* LaCuOS (001)/OsP$_2$ (010) interface, coincidence cell 2: ML-r2SCAN+rVV10 with HSE06 band edges valence offset (film less substrate) 0.41 eV
* TiO$_2$ (101) (I4$_1$/amd)/Sr$_2$SnS$_4$ (010) interface: ML-r2SCAN+rVV10 with HSE06 band edges valence offset (film less substrate) -2.08 eV
* Lu$_2$O$_3$ (100)/rhombohedral Al$_2$O$_3$ (0001) interface: ML-r2SCAN+rVV10 with HSE06 band edges valence offset (film less substrate) 0.82 eV
* P21/c TaON(100) on R-3 BaSnF6(01-12): ML-r2SCAN+rVV10 with HSE06 band edges valence offset (film less substrate) 3.94 eV
* MgB$_9$N (0001)/cubic BN (110) interface: ML-r2SCAN+rVV10 with HSE06 band edges valence offset (film less substrate) 1.64 eV
* GaAs (100)/BaAgSb (10-10) interface: ML-r2SCAN+rVV10 with HSE06 band edges valence offset (film less substrate) -0.75 eV
* BeSe (110)/SiO$_2$ (001) (I-42d) interface: ML-r2SCAN+rVV10 with HSE06 band edges valence offset (film less substrate) 3.22 eV
* TcP$_3$ (100)/Ag$_2$SeO$_4$ (011) interface: ML-r2SCAN+rVV10 with HSE06 band edges valence offset (film less substrate) 1.23 eV
* YScO$_3$ (001)/HfSiO$_4$ (101) interface: ML-r2SCAN+rVV10 with HSE06 band edges valence offset (film less substrate) 0.89 eV
* BaMgF$_4$ (010)/BaSnO$_3$ (100) interface: ML-r2SCAN+rVV10 with HSE06 band edges valence offset (film less substrate) -2.96 eV
* CaTiO$_3$ (010)/SrV$_2$O$_6$ (001) interface: ML-r2SCAN+rVV10 with HSE06 band edges valence offset (film less substrate) 0.66 eV
* SrCl$_2$ (111)/AlAs (110) interface: ML-r2SCAN+rVV10 with HSE06 band edges valence offset (film less substrate) -3.35 eV
* InSe (0001) (P6$_3$/mmc)/KMgH$_3$ (110) interface: ML-r2SCAN+rVV10 with HSE06 band edges valence offset (film less substrate) 0.32 eV
* SnO$_2$ (100)/LaN (100) interface, coincidence cell 2: ML-r2SCAN+rVV10 with HSE06 band edges valence offset (film less substrate) -3.13 eV
* Ar (111)/Sr$_3$Ti$_2$O$_7$ (001) interface: ML-r2SCAN+rVV10 with HSE06 band edges valence offset (film less substrate) -6.22 eV
* Fm-3m BaO(100) on P-3m1 Ge2Sb2Te5(0001): ML-r2SCAN+rVV10 with HSE06 band edges valence offset (film less substrate) -0.43 eV
* F-43m CdTe(110) on P2/c ScTaO4(010): ML-r2SCAN+rVV10 with HSE06 band edges valence offset (film less substrate) 2.72 eV
* Mg$_2$NF (001)/ScAl$_3$N$_4$ (010) [wurtzite (11-20)] interface: ML-r2SCAN+rVV10 with HSE06 band edges valence offset (film less substrate) 0.29 eV
* CuPN$_2$ (100)/monoclinic HfZrO$_4$ (001) [ferroelectric hafnia (100)] interface: ML-r2SCAN+rVV10 with HSE06 band edges valence offset (film less substrate) 2.44 eV
* P63/mmc WS2(0001) on Fm-3m MgO(100): ML-r2SCAN+rVV10 with HSE06 band edges valence offset (film less substrate) 1.04 eV
* Sr$_3$SiO (010)/Ba$_3$As$_{14}$ (011) interface: ML-r2SCAN+rVV10 with HSE06 band edges valence offset (film less substrate) 1.24 eV
* I4/mmm SnF4(001) on Immm Na2PtO2(001): ML-r2SCAN+rVV10 with HSE06 band edges valence offset (film less substrate) -4.62 eV
* tetragonal ZrO$_2$ (100)/YCrO$_3$ (001) interface: ML-r2SCAN+rVV10 with HSE06 band edges valence offset (film less substrate) -1.18 eV
* I4/mmm Na2HgO2(001) on Fm-3m PbO(100): ML-r2SCAN+rVV10 with HSE06 band edges valence offset (film less substrate) -0.67 eV
* Si$_2$N$_2$O (100)/ScAl$_3$N$_4$ (010) [wurtzite (11-20)] interface: ML-r2SCAN+rVV10 with HSE06 band edges valence offset (film less substrate) -0.79 eV
* BaTe$_3$ (100)/FeGa$_3$ (101) interface: ML-r2SCAN+rVV10 with HSE06 band edges valence offset (film less substrate) -0.21 eV
* TiO$_2$ (101) (I4$_1$/amd)/Bi$_2$Te$_2$S (0001) interface: ML-r2SCAN+rVV10 with HSE06 band edges valence offset (film less substrate) -3.02 eV
* R-3m RbLuSe2(10-14) on P3221 SiO2(10-10): ML-r2SCAN+rVV10 with HSE06 band edges valence offset (film less substrate) 3.64 eV
* ZnAl$_2$Te$_4$ (100)/VFeSb (110) interface: ML-r2SCAN+rVV10 with HSE06 band edges valence offset (film less substrate) -0.27 eV
* P-3m1 Pr2O3(01-11) on P4/nmm ThOS(001): ML-r2SCAN+rVV10 with HSE06 band edges (remark: 4f levels left out) valence offset (film less substrate) -0.81 eV
* Sr$_3$As$_4$ (010)/YF$_3$ (101) interface: ML-r2SCAN+rVV10 with HSE06 band edges valence offset (film less substrate) 6.86 eV
* P42/mnm Bi2MgO6(110) on P63/mmc BaAgSb(11-20): ML-r2SCAN+rVV10 with HSE06 band edges valence offset (film less substrate) -2.17 eV